Estimates, from a fitted model

ML-estimated band gap [eV]:
Li$_{2}$TiTeO$_{5.88}$N$_{0.12}$, 3.4
B$_{6}$MnTe$_{2}$, 1.4
Ba$_{3}$Bi$_{1.98}$Gd$_{0.02}$TeO$_{9}$, 2.3
Mn$_{3}$N$_{3.8}$P$_{0.2}$, 1.3
Mg0.25Zn0.75SiO3, 6.2
Cu0.1Ag0.9Mg2InTe4, 1.6
Li$_{0.275}$Ag$_{0.4}$Te$_{2}$InCu$_{0.275}$ (I-42d, #122), 1.0
Sr2ErNbO6, 3.9
BaGaInO$_{4}$, 3.6
Na2SnHgS4, 2.4
Sr$_{0.95}$Ba$_{0.05}$Ag$_{2}$GeO$_{4}$, 2.2
Zn$_{0.1}$Mg$_{0.9}$Te, 3.2
Mg$_{2}$SiTe$_{4}$, 1.7
CsSnCl0.24Br2.76, 1.9
Ag$_{2}$Zn$_{6}$S$_{7}$, 2.7
Cd$_{0.9}$Ga$_{0.1}$O, 2.6
zinc nitride fluoride, 3.3
HoH$_{3}$C$_{3}$O$_{6}$, 5.3
KB$_{3}$P$_{2}$Se$_{10}$, 2.5
CaZn$_{0.85}$Mg$_{0.15}$SO, 4.0
TaNiN1.7O0.3, 0.9
InHg$_{4}$P$_{3.1}$Br$_{2.9}$, 1.9
CdCu$_{2}$I$_{4}$, 2.8
HN0.99Sb0.01, 4.7
Ca$_{2}$Ba$_{5}$Si$_{8}$O$_{22}$F$_{2}$, 7.2
Pb$_{0.4}$Ca$_{0.18}$Ba$_{0.12}$Sr$_{0.3}$MoO$_{4}$, 3.5
SrAl$_{15}$O$_{23}$, 7.7
Li3NiSe4, 0.66
V$_{2}$SnSe$_{3}$S$_{3}$, 0.52
Ni2CaSO6, 3.9
CoPS$_{0.75}$O$_{0.25}$, 0.46
Ba$_{0.4}$Na$_{4}$Mg$_{0.6}$Si$_{2}$Se$_{6}$, 2.9